Estimates, from a fitted model

For each compound: ML-estimated a-axis lattice constant [ångströms]; ML-estimated Debye θ [K]
zirconium rhodium phosphide ZrRhP (P-62m, no. 189) is 6.32, 418
I4/mmm NdPt2NO2 is 5.795, 325
CaC2N2O2 (R3c, no. 161) is 8.62, 441
RbZn intermetallic (P-43n, no. 218) is 6.51, 109
Ga7Ir3 intermetallic (Im-3m, no. 229) is 8.51, 314
Pm-3m Dy3SnC is 4.761, 314
BaFe2Bi2 intermetallic (P-3m1, no. 164) is 4.459, 179
DyNa3Si2O7 (P6_3/m, no. 176) is 9.39, 472
Cu2Hf2Al intermetallic (P4_2/mnm, no. 136) is 6.70, 296
ytterbium lead selenide Yb2PbSe2 (P4_2/mnm, no. 136) is 5.295, 174
potassium samarium selenide KSmSe2 (R-3m, no. 166) is 4.261, 230
P63/mmc W0.79Mo0.21B2 is 3.026, 648
R-3m NdCeN2 is 4.154, 373
Re0.59Os0.41 intermetallic (P6_3/mmc, no. 194) is 2.847, 437
CuH2Cd2Cl3O2 (I4_1/acd, no. 142) is 8.38, 215
hafnium iridium carbide Hf4Ir2C (Fd-3m, no. 227) is 11.43, 252
Fm-3m Ca0.15Sr1.85NiWO6 is 6.238, 433
lithium zinc gallium fluoride Li2ZnGaF7 (P3_121, no. 152) is 6.46, 410
erbium rhodium platinum boride Er2Rh5PtB2 (P4/mbm, no. 127) is 7.55, 331
P63mc LiTa3Ca4O12 is 5.903, 453
P-421m NbOF3 is 6.68, 323
I-42d Cu0.92Zn0.08InTe2 is 6.183, 196
molybdenum strontium oxide Mo5Sr4O15 (P-3m1, no. 164) is 4.988, 480
Fm-3m Ce0.86La0.14 is 6.70, 131